Estimates, from a fitted model

For each compound: ML-estimated room-temperature thermal conductivity [W/(m K)]; ML-estimated formation enthalpy [eV/atom]; ML-estimated θ_D [kelvins]; ML-estimated bulk modulus [gigapascals]
FeTbSe₃, 1.3, -1.24, 229, 66
Ti2B2O7, 6.7, -2.96, 636, 108
Zn₂Si, 9, -0.06, 413, 77
ScKCs₂F₆, 1.1, -3.60, 262, 34.1
Rb₂Li₂SiO₄, 1.2, -2.51, 361, 50.0
Cmce P0.99Sb0.01, 23, -0.04, 299, 27.8
MnSbS, 2.7, -0.56, 269, 44.7
SnAg₂SrSe₄, 0.49, -0.78, 164, 36.7
Zr₂SmRb₉S₁₀, 0.70, -1.67, 188, 22.8
Cu₃As₄O₃, 3.0, -0.59, 271, 63
Cd₇VNa₂As₈Cl₉, 0.9, -0.82, 196, 35.7
Li₀.₈K₀.₂Br, 1.2, -1.87, 219, 21.0
Ca₄.₉₂Nd₀.₀₈P₃O₁₂F, 2.0, -3.36, 549, 96
Se₀.₀₄P₀.₉₆, 7.2, -0.04, 306, 22.0
LiBrF4, 1.0, -1.67, 218, 16.6
Sb₄Hg₂GeSi, 1.6, 0.03, 197, 59
KErW₂O₈, 2.9, -2.71, 316, 113
GdSeI, 1.4, -1.90, 156, 25.9
PrTbS₃, 1.5, -2.36, 288, 81
Ca₁.₀₀₄Ni₀.₁₄₇₃Mg₀.₈₃₄₇Fe₀.₀₁₁Mn₀.₀₀₃C₂O₆, 5.1, -2.33, 575, 98
Zn₀.₉Be₀.₁S, 6.2, -1.07, 359, 81
Zr₀.₈Y₀.₂O₁.₉₂₆, 2.1, -3.81, 555, 172
VFeGe, 5.0, -0.30, 426, 163
BaAs₂O₆, 4.9, -2.03, 413, 91
Cs3ICl6, 0.39, -1.56, 118, 10.4
SrKF₃, 3.2, -3.69, 336, 43.7
Au₂Bi₃Sm₉Se₆O₁₅, 1.2, -2.52, 277, 98
Ga₆Zn₉Te₁₄Se₄, 2.9, -0.58, 220, 41.4
Zn₀.₂Mg₀.₈As₂Sn, 2.9, -0.35, 264, 56
NiHfSb₂, 16, -0.58, 264, 105
LiZnS, 3.7, -1.11, 397, 55
K₀.₂Na₀.₈MnBi, 2.5, -0.29, 176, 28.3